Estimates from a network trained on simulations for materials that may not exist

With ML-DFT-r2SCAN, we obtain for Ti$_{3}$Ga$_{3}$C$_{5}$ (titanium gallium carbide) (P6$_{3}$/mmc) (remark: probably metallic, and in good metals electrons carry most of the heat) a minimum phonon thermal conductivity of 2.04 W m⁻¹ K⁻¹. With ML-DFT-r2SCAN, we obtain for Ca$_{3}$BiIn$_{2}$ intermetallic (Cmmm) (remark: probably metallic, and in good metals electrons carry most of the heat) a minimum phonon thermal conductivity of 0.434 W m⁻¹ K⁻¹. Calculations on HfZrCoNi (P-42m) with ML-DFT-r2SCAN (remark: probably metallic, and in good metals electrons carry most of the heat) yield a minimum phonon thermal conductivity of 0.798 W m⁻¹ K⁻¹. Calculations on LaIr$_{3}$ intermetallic (R$\bar{3}$m) with ML-DFT-r2SCAN (remark: probably metallic, and in good metals electrons carry most of the heat) yield a minimum phonon thermal conductivity of 0.613 W m⁻¹ K⁻¹. With ML-DFT-r2SCAN, we obtain for Ca2Y3Ga3Ge4Pt21 (P4/mmm) (remark: probably metallic, and in good metals electrons carry most of the heat) a minimum phonon thermal conductivity of 0.712 W m⁻¹ K⁻¹. Calculations on Cd2Ir7O18 (P-1) with ML-DFT-r2SCAN (remark: probably metallic, and in good metals electrons carry most of the heat) yield a minimum phonon thermal conductivity of 1.16 W m⁻¹ K⁻¹. Calculations on Zr$_{2}$PtSb$_{3}$ (zirconium platinum antimonide) (P$\bar{4}$m2) with ML-DFT-r2SCAN (remark: probably metallic, and in good metals electrons carry most of the heat) yield a minimum phonon thermal conductivity of 0.592 W m⁻¹ K⁻¹. Calculations on Sr$_{2}$PtGaN (strontium platinum gallium nitride) (P2$_{1}$/m) with ML-DFT-r2SCAN (remark: probably metallic, and in good metals electrons carry most of the heat) yield a minimum phonon thermal conductivity of 0.480 W m⁻¹ K⁻¹. Calculations on CaCo$_{6}$P$_{4}$ (calcium cobalt phosphide) (P$\bar{1}$) with ML-DFT-r2SCAN (remark: probably metallic, and in good metals electrons carry most of the heat) yield a minimum phonon thermal conductivity of 1.62 W m⁻¹ K⁻¹. Calculations on PtAlGa intermetallic (F$\bar{4}$3m) with ML-DFT-r2SCAN (remark: probably metallic, and in good metals electrons carry most of the heat) yield a minimum phonon thermal conductivity of 0.666 W m⁻¹ K⁻¹. With ML-r2SCAN+U+rVV10, we obtain for ZrF$_{5}$ (zirconium fluoride) (C2/m) a minimum phonon thermal conductivity of 0.91 W m⁻¹ K⁻¹. With ML-DFT-r2SCAN, we obtain for Mg4IrIn (C2/c) (remark: probably metallic, and in good metals electrons carry most of the heat) a minimum phonon thermal conductivity of 0.567 W m⁻¹ K⁻¹. With ML-DFT-r2SCAN, we obtain for Ba$_{3}$Mg$_{2}$Zr$_{5}$P$_{10}$ (barium magnesium zirconium phosphide) (P$\bar{3}$m1) (remark: probably metallic, and in good metals electrons carry most of the heat) a minimum phonon thermal conductivity of 0.86 W m⁻¹ K⁻¹. With ML-DFT-r2SCAN, we obtain for W$_{8}$Ca$_{7}$CsO$_{31}$F (P1) a minimum phonon thermal conductivity of 0.812 W m⁻¹ K⁻¹. Calculations on PtPd$_{7}$ intermetallic (Fm$\bar{3}$m) with ML-DFT-r2SCAN (remark: probably metallic, and in good metals electrons carry most of the heat) yield a minimum phonon thermal conductivity of 0.801 W m⁻¹ K⁻¹. Calculations on CoMnTeO6 (P42nm) with ML-r2SCAN+U yield a minimum phonon thermal conductivity of 1.83 W m⁻¹ K⁻¹.